Estimates, from a fitted model

For each compound: ML-estimated band-gap energy [electron volts]; ML-estimated Young's modulus E [GPa]; ML-estimated average atomic volume [Å^3]; ML-estimated bulk modulus [gigapascals]
Rb3WO4F is 5.04 34.1 20 30
vanadium dioxyfluoride is 2.34 70 12.1 32
Ca1.99Ba0.01CdTeO6 is 3.90 152 12.8 130
Zn3In2P4 is 1.28 95 21 69
Zn4Fe0.85Ga0.15O5 is 3.17 116 12.0 140
Co0.02Ni0.98S is 0.38 132 13.9 110
TiSiPbO6 is 2.76 182 11.7 140
Zn0.9Hg0.1S is 2.86 82 20 75
Sr0.1Ba0.9PbO3 is 1.65 136 15.5 120
K2HgS2(H2O)2 is 2.93 23.5 17.0 19
K3In0.9Ga0.1P2 is 1.34 28.3 31 22
La2VCoS0.2O5.8 is 0.37 150 12.3 150
AlSbTe3O10 is 4.13 78 14.1 42
Ge0.28Te0.2Pb0.72Se0.8 is 0.43 47.5 28 41
Sn3As4 is 0.58 75 25 48
RbAl5Zn4Te12 is 2.29 40.7 31 27
BaGa2PbSe6 is 2.01 45.9 28 34
AgC5P2O9N2H13 is 3.30 21.4 9.5 18
Nb0.9V0.1S3 is 1.09 58 20 37
K5SnTe6S3 is 1.39 23.2 34 16
CuCdInS3 is 1.90 59 22 64
Rb(NLi3)2NLi2 is 1.93 56 13.8 37
Cd0.1Al0.9As0.8Te0.2 is 1.92 84 24 65
Cu4IrO6 is 1.15 92 11.1 140